According to ML-r2SCAN shifted to the HSE06 gap, trigonal Ga1 O3 Si1 [P3̄1m] has an ordinary-ray index of refraction at a wavelength of 589 nm of 1.79. At the ML-r2SCAN shifted to the HSE06 gap level, trigonal ordered K₀.₅Li₁.₅SeO₃ [P3̄] shows an ordinary-ray index of refraction at a wavelength of 589 nm of 1.72. According to ML-r2SCAN+rVV10 shifted to the HSE06 gap, Ge6H12MoO3 [R3m] has an ordinary-ray index of refraction at a wavelength of 589 nm of 2.21. According to ML-r2SCAN shifted to the HSE06 gap, tetragonal Mo3 O12 Sc2 [P4̄2₁m] has an ordinary-ray index of refraction at a wavelength of 589 nm of 1.98. At the ML-r2SCAN shifted to the HSE06 gap level, tetragonal Ba3 O5 Pb1 [I4/mcm] shows an ordinary-ray index of refraction at a wavelength of 589 nm of 2.12. At the ML-r2SCAN+rVV10 shifted to the HSE06 gap level, rhombohedral As1 K1 Te2 [R3̄m] shows an ordinary-ray index of refraction at a wavelength of 589 nm of 5.55. According to ML-r2SCAN shifted to the HSE06 gap, trigonal ordered Mg₀.₅Zn₂Hg₀.₅As₂ [P3₁21] has an ordinary-ray index of refraction at a wavelength of 589 nm of 4.78. According to ML-r2SCAN shifted to the HSE06 gap, rhombohedral Cs2 Cu3 F12 Hf1 [R3̄m] has an ordinary-ray index of refraction at a wavelength of 589 nm of 1.50. At the ML-r2SCAN shifted to the HSE06 gap level, trigonal O8 P2 Tl3 Y1 [P3̄m1] shows an ordinary-ray index of refraction at a wavelength of 589 nm of 1.98. According to ML-r2SCAN+rVV10 shifted to the HSE06 gap, trigonal Ba2 Hg1 Te3 [P3̄m1] has an ordinary-ray index of refraction at a wavelength of 589 nm of 3.25. At the ML-r2SCAN shifted to the HSE06 gap level, trigonal B1 O3 Tl1 [P3̄1m] shows an ordinary-ray index of refraction at a wavelength of 589 nm of 2.16. According to ML-r2SCAN shifted to the HSE06 gap + spin-orbit coupling, K4SnF6 [R-3c] has an ordinary-ray index of refraction at a wavelength of 589 nm of 1.57. According to ML-r2SCAN+rVV10 shifted to the HSE06 gap, Co(IO4)2 [R-3] has an ordinary-ray index of refraction at a wavelength of 589 nm of 2.08. At the ML-r2SCAN+rVV10 shifted to the HSE06 gap level, trigonal As2 Ra1 Zn2 [P3̄m1] shows an ordinary-ray index of refraction at a wavelength of 589 nm of 4.12. According to ML-r2SCAN shifted to the HSE06 gap + spin-orbit coupling, trigonal Ag2 K1 Te2 Tl1 [P3̄m1] has an ordinary-ray index of refraction at a wavelength of 589 nm of 3.55. At the ML-r2SCAN shifted to the HSE06 gap level, rhombohedral B6 Ga1 O18 Sr6 Y1 [R3̄] shows an ordinary-ray index of refraction at a wavelength of 589 nm of 1.73.